Calculated results with some random noise added

| formula | space group | case | method | (+1/0) level measured from the valence band maximum [eV] |
|---|---|---|---|---|
| diamond cubic Si | Fd-3m | interstitial chlorine | approximate HSE06 | 0.87 |